compound; method; remark; work of separation [J m⁻²]
Pmmn TaNi3(100) on Pbca HfO2(001); ML-r²SCAN+rVV10; this method failed a lab check; 2.4
lutetium(10-10)/rubidium iodide (110) interface; ML-r²SCAN+rVV10; this method failed a lab check; 0.5
zirconium dodecaboride (110)/GeAsSe(001) interface; ML-r²SCAN+rVV10; this method failed a lab check; 1.1
Gd3BiO3(100)/K2HgO2(001) interface; ML-r²SCAN+rVV10; this method failed a lab check; 0.9
Pm-3m Sc3InN(110) on Cmc21 Si2N2O(110); ML-r²SCAN+rVV10; this method failed a lab check; 2.6
Ta2AlC(0001)/KErTe2(10-14) interface; ML-r²SCAN+rVV10; this method failed a lab check; 1.6
Im-3m Na(110) on P-6m2 WN(10-12); ML-r²SCAN+rVV10; this method failed a lab check; 1.6
Na3OCl(110)/copper(110) interface, fit 3; ML-r²SCAN+rVV10; this method failed a lab check; 1.3
BaMg2Sb2(10-11)/copper gallium diselenide (101) interface; ML-r²SCAN+rVV10; this method failed a lab check; 0.6
InGaP2(112) [zincblende (110)]/zirconium silicate (110) interface; ML-r²SCAN+rVV10; this method failed a lab check; 0.6
CsHgF3(100)/zinc tin phosphide (110) interface; ML-r²SCAN+rVV10; this method failed a lab check; 1.6
Cu3Sn(100)/FeAl3Si2(110) interface; ML-r²SCAN+rVV10; this method failed a lab check; 2.2
Ti2AlN(0001)/CuAl(11-2) interface; ML-r²SCAN+rVV10; this method failed a lab check; 4.0
hexagonal silicon nitride (11-20)/hexagonal copper aluminum oxide (11-20) interface; ML-r²SCAN+rVV10; this method failed a lab check; 2.3
aluminum phosphide (110)/ruthenium(10-10) interface, fit 3; ML-r²SCAN+rVV10; this method failed a lab check; 3.3
gallium(001)/potassium hexachloroplatinate (110) interface; ML-r²SCAN+rVV10; this method failed a lab check; 0.6
hafnium silicate (101)/niobium phosphide (001) interface; ML-r²SCAN+rVV10; this method failed a lab check; 2.3
manganese antimonide (10-10)/niobium monoboride (010) interface; ML-r²SCAN+rVV10; this method failed a lab check; 2.8
P2/c ScNbO4(110) on Pca21 ZrO2(110); ML-r²SCAN+rVV10; this method failed a lab check; 2.8
copper scandium oxide (11-20)/aluminum antimonide (100) interface; ML-r²SCAN+rVV10; this method failed a lab check; 1.4
NdPt2(110)/ScAl3N4(010) [wurtzite (11-20)] interface; ML-r²SCAN+rVV10; this method failed a lab check; 2.0
Fd-3m Si(111) on R-3m RbDyO2(0001), fit 2; ML-r²SCAN+rVV10; this method failed a lab check; 0.4
zinc selenide (110)/Ti2AlN(0001) interface; ML-r²SCAN+rVV10; this method failed a lab check; 2.7
silver(100)/calcium metaborate (001) interface; ML-r²SCAN+rVV10; this method failed a lab check; 0.5
YPt2(111)/niobium-germanium(111) interface; ML-r²SCAN+rVV10; this method failed a lab check; 4.0
magnesium(0001)/6H silicon carbide (10-10) interface; ML-r²SCAN+rVV10; this method failed a lab check; 2.9
boron arsenide (111)B/boron phosphide (110) interface; ML-r²SCAN+rVV10; this method failed a lab check; 2.0
K3OI(100)/aluminum nitride (0001)A interface, fit 3; ML-r²SCAN+rVV10; this method failed a lab check; 2.3
ScPt3(111)/scandium oxysulfide (0001) interface; ML-r²SCAN+rVV10; this method failed a lab check; 1.3
Pm-3m YPd3(110) on P3121 Te(10-10); ML-r²SCAN+rVV10; this method failed a lab check; 2.3
zinc selenide (110)/chromium tetraboride (101) interface; ML-r²SCAN+rVV10; this method failed a lab check; 1.1
P4/nmm ZrSiSe(001) on P-31c Ti3O(0001); ML-r²SCAN+rVV10; this method failed a lab check; 2.5